Estimates, from a fitted model

# ML-estimated modulus of compression [gigapascals]; ML-estimated Debye θ [K]; ML-estimated elastic modulus [GPa]; ML-estimated atomic volume Ω [Å³ per atom]; ML-estimated nanoindentation hardness [GPa]
Fe4Rb2BSe18 is 19.5 172 28 26.3 1.7
Ce2Eu2O7 is 176 406 190 13.99 9
La3MoHO7 is 103 361 120 14.19 6.6
Sc2Hf (P6/mmm) is 70 284 100 23.8 1.6
Ca1.28Ni0.987V0.01Mn0.002C2O5.721 is 97 534 110 10.81 4.3
Mo0.9W0.1 is 273 443 350 15.54 2.8
Sc3Se4 is 66 315 100 22.5 3.5
Ba3MoTa0.97V0.03O8.5 is 74 318 110 15.14 5.0
Ta4Sr3Sn2 is 66 209 90 26.3 3.4
Li1.2Al1.8 is 54 518 79 16.70 3.4
Hf2MgRh is 111 233 110 19.28 4.2
ErKRb2I6 (Fm-3m) is 11.4 109 15 46.2 0.46
La3Cr4V3Tl4O26 is 91 312 80 14.16 4.9
GeMo6O8 is 163 411 160 11.83 11
In0.5Al0.5As is 68 301 90 25.0 4.7
AsSHC is 11.0 189 16 17.76 1.8
SrMnI9 is 11.1 98.8 13 45.3 0.72
W3Li2O is 188 340 230 12.82 10
Sb2MgMnO6 is 131 451 160 12.11 7.6
BaSi12Fe3P3 is 118 604 210 15.34 9
Fe1.7Ti0.3O3 is 193 573 200 10.58 8.0
MnZrNbHf is 126 254 110 18.74 4.9
NI3 is 8.4 102 14 36.8 0.69
Mg0.16Mn0.84Cr2O4 is 198 567 180 10.67 12
Be3Al1.99Cr0.01Si6O18 is 179 806 210 11.79 14
Si2MoO7 is 45.4 489 100 13.03 7.8
Al4Mg3Ba3C6O24 is 87 482 120 11.22 6.2
Rb2KB2H9 is 14.3 254 19 14.54 1.0
K0.2Ag0.8Fe3P3Br4O12F2 (C2/c) is 42.1 297 56 16.06 3.9
SrH2O2 is 31.8 337 48 11.96 2.5
K1.72Na0.28MgC2O6 (R-3m) is 56 453 75 12.22 3.0
Y2Ca is 31.3 225 39 36.7 0.75